# Predictions of a model fitted to DFT for known or invented materials (not first-principles results)

formula  symmetry  method  ε″ (interband, 2 eV)
TaV₅  Cmmm  ML-DFT (r2SCAN)  19.8
Mg₆Nb₂Ir₇Pt  P4/mmm  ML-DFT (r2SCAN)  23.2